Surrogate-model predictions

Q: What does ML-estimated r²SCAN+rVV10 give for the I4$_1$/amd Mg$_2$NF (001)/R$\bar{3}$m KSmS$_2$ (10$\bar{1}$4) interface?
A: The work of separation is 1 J/m².

Q: What does ML-estimated r²SCAN+rVV10 give for the P$\bar{3}$m1 NiTe$_2$ (0001)/C2/m Nb$_2$Se (100) interface?
A: The work of separation is 1.3 J/m².